Predictions of a model fitted to DFT for possibly hypothetical materials

[ML-r2SCAN meta-GGA] NiCrSrP2 (I-4m2): Young modulus = 108 GPa
[ML-r2SCAN meta-GGA] AlAgTi (P63/mmc): Young modulus = 147 GPa
[ML-r2SCAN meta-GGA] Y11ScNb35ZnB24 (Cm): Young modulus = 208 GPa
[ML-r2SCAN+rVV10] CuS2O5 (C2/c): Young modulus = 30.8 GPa
[ML-r2SCAN meta-GGA] AlLa2Si (Amm2): Young modulus = 93 GPa
[ML-r2SCAN meta-GGA] CuPdSr2 (P4/mmm): Young modulus = 50 GPa
[ML-r2SCAN meta-GGA] In2NiO3 (Immm): Young modulus = 143 GPa
[ML-r2SCAN meta-GGA] MgBa3Ge2O9 (C2/c): Young modulus = 117 GPa
[ML-r2SCAN meta-GGA] AlPd6Sc5 (Immm): Young modulus = 103 GPa
[ML-r2SCAN meta-GGA] W6Mo6AlCaO24 (R-3): Young modulus = 200 GPa
[ML-r2SCAN meta-GGA] Ga2RhPtGe4 (Amm2): Young modulus = 125 GPa
[ML-r2SCAN+rVV10] C18H12ClCu2N4Se2 (Ama2): Young modulus = 17.5 GPa
[ML-r2SCAN meta-GGA] Ir5B4 (P63/mmc): Young modulus = 273 GPa
[ML-r2SCAN+rVV10] Eu4ZnGaPd2 (Cm): Young modulus = 40.1 GPa
[ML-r2SCAN meta-GGA] NpBaCsO4 (C2/c): Young modulus = 67 GPa
[ML-r2SCAN meta-GGA] ordered Mg1.75Zn0.25In3 (P-1): Young modulus = 34.5 GPa